{"formula": "BaWO4 (barium tungstate)", "sg": "I4_1/a, no. 88", "case": "N replacing O", "xc": "ML-r2SCAN with HSE06 band edges", "remark": "further charges may be stable", "transition level above valence band (0/-1) [eV]": 2.65}
{"formula": "La2Si2O7", "sg": "C2/m", "case": "Mg on La's site", "xc": "ML-r2SCAN with HSE06 band edges", "remark": "further charges may be stable", "transition level above valence band (0/-1) [eV]": 1.59}
{"formula": "BaHfF6", "sg": "Cmme", "case": "K on Ba's site", "xc": "ML-HSE06", "remark": "further charges may be stable", "transition level above valence band (0/-1) [eV]": 1.23}
{"formula": "HgAlPS", "sg": "R3m", "case": "P vacancy", "xc": "ML-DD-RSH-CAM", "remark": "further charges may be stable", "transition level above valence band (0/-1) [eV]": 1.54}